Surrogate-model predictions

{"compound": "P6_3/mmc Ru2B3 (10-12)/P6/mmm YbSi2 (11-20) stack", "method": "ML-r2SCAN+rVV10", "work of separation [J m⁻²]": 3.03}
{"compound": "Pm-3m SrMg(111) on Im-3m Na(100)", "method": "ML-r2SCAN+rVV10", "work of separation [J m⁻²]": 0.73}
{"compound": "R3m GeTe (11-20)/F-43m CdSe (110) stack", "method": "ML-r2SCAN+rVV10", "work of separation [J m⁻²]": 0.66}
{"compound": "Fm-3m Al(110) on P-3m1 SnSe2(0001)", "method": "ML-r2SCAN+rVV10", "remark": "this method failed a lab check: work of separation", "work of separation [J m⁻²]": 1.74}
{"compound": "Pm-3m LaSn3(100) on R-3c AlF3(10-14)", "method": "ML-r2SCAN+rVV10", "remark": "this method failed a lab check: work of separation", "work of separation [J m⁻²]": 0.88}
{"compound": "Pm-3m TiIr3 (111)/P6/mmm YB2 (10-11) stack", "method": "ML-r2SCAN+rVV10", "work of separation [J m⁻²]": 4.17}
{"compound": "I-42m Zr3GeO8 (001)/R-3c AlF3 (01-12) stack", "method": "ML-r2SCAN+rVV10", "work of separation [J m⁻²]": 1.42}
{"compound": "P6_3/mmc MnSb (10-10)/Pnma CsPbBr3 (010) stack", "method": "ML-r2SCAN+rVV10", "remark": "this method failed a lab check: work of separation", "work of separation [J m⁻²]": 0.41}
{"compound": "P4_2/mnm RuO2 (100)/F-43m CdSe (110) stack", "method": "ML-r2SCAN+rVV10", "remark": "this method failed a lab check: work of separation", "work of separation [J m⁻²]": 0.81}
{"compound": "P6_3mc PbI2 (0001)/R-3m RbPrSe2 (10-11) stack", "method": "ML-r2SCAN+rVV10", "work of separation [J m⁻²]": 0.16}
{"compound": "R-3m Y2C(0001) on R-3m RbErS2(0001)", "method": "ML-r2SCAN+rVV10", "remark": "this method failed a lab check: work of separation", "work of separation [J m⁻²]": 0.2}
{"compound": "P-6m2 NbN (10-10)/Pm-3n Nb3Ge (100) stack", "method": "ML-r2SCAN+rVV10", "work of separation [J m⁻²]": 2.72}
{"compound": "I4/mmm MoSi2 (101)/P2_1/m ZrS3 (001) stack", "method": "ML-r2SCAN+rVV10", "remark": "this method failed a lab check: work of separation", "work of separation [J m⁻²]": 0.91}
{"compound": "Fm-3m PbTe (110)/I-43d Th3Sb4 (110) stack", "method": "ML-r2SCAN+rVV10", "work of separation [J m⁻²]": 0.94}
{"compound": "Pm-3m YMg (111)/R-3m PtCoO2 (0001) stack", "method": "ML-r2SCAN+rVV10", "work of separation [J m⁻²]": 5.76}
{"compound": "P-3m1 SrZn2P2(0001) on F-43m InP(111)B", "method": "ML-r2SCAN+rVV10", "work of separation [J m⁻²]": 1.2}
{"compound": "P-3m1 TiSe2 (0001)/Fm-3m YH2 (111) stack", "method": "ML-r2SCAN+rVV10", "work of separation [J m⁻²]": 2.06}
{"compound": "Fm-3m LaN (100)/I-42d CuInS2 (101) stack", "method": "ML-r2SCAN+rVV10", "work of separation [J m⁻²]": 1.02}
{"compound": "P63mc CdS(0001)A on F-43m BeTe(111)B", "method": "ML-r2SCAN+rVV10", "work of separation [J m⁻²]": 1.36}
{"compound": "Im-3m Nb(110) on P-31m SrSb2O6(10-12)", "method": "ML-r2SCAN+rVV10", "remark": "this method failed a lab check: work of separation", "work of separation [J m⁻²]": 3.44}
{"compound": "I4/mmm TiAl3 (101)/P4_2/mnm RuO2 (101) stack", "method": "ML-r2SCAN+rVV10", "work of separation [J m⁻²]": 4.5}
{"compound": "Fd-3m ZrMo2(100) on Pm-3m CsPbCl3(110)", "method": "ML-r2SCAN+rVV10", "remark": "this method failed a lab check: work of separation", "work of separation [J m⁻²]": 1.45}
{"compound": "F-43m ZnSe(110) on I-42d CuBSe2(101)", "method": "ML-r2SCAN+rVV10", "work of separation [J m⁻²]": 0.65}
{"compound": "Pm-3m KHgF3 (110)/P6_3mc BeO (11-20) stack", "method": "ML-r2SCAN+rVV10", "work of separation [J m⁻²]": 1.23}